Read every value below as a machine-learned estimate of what the stated method would give, not as a calculation or measurement. Some random noise has been added.

The estimated DFT-r2SCAN prediction for the energy of segregation (dopant at the optimal interface site minus dopant in the semiconductor) of an extra scandium atom between lattice sites at the interface of a-Ta<sub>0.7</sub>Ga<sub>0.3</sub>O<sub>2.2</sub> on Si(100) (remark: an idealized interface; a learned potential made the glass) is -4.2 eV.
In this work, the binding energy E$_{b}$ for neutral defects (positive if bound) for a F substitutional on S adjacent to a Hf substitutional on Mo in 2H-MoS$_{2}$ (P6$_{3}$/mmc, hexagonal) at the estimated DFT-HSE06 level is 1.5 eV.
The entry for the Cr(110)/YOF(0001) stack with boron at 0.81 monolayer coverage between the layers (remark: not checked against measurements) records the estimated DFT-r2SCAN work of separation as 0.06 J/m2.
Estimated r2SCAN+rVV10 relaxed film-substrate work of separation for Au(111) on B-terminated NbB<sub>2</sub>(0001) with 8.0 atoms/nm² of oxygen where the two meet (remark: this method has passed no lab check, and failed one on pairs that react): 0.53 J/m2.
As for the Ag(001)/Pd<sub>2</sub>Si(11-21) interface with 10.4 boron atoms per square nanometre (remark: not checked against measurements), the relaxed film-substrate work of separation with estimated DFT-r2SCAN comes out at 1.27 J/m2.
